Al4MgNiO8 (space group R3m), Al_Ni–Ni_Al double antisite, charge: 0
functional: ML-r2SCAN+U
energy cost of swapping two nearby atoms: -0.3 eV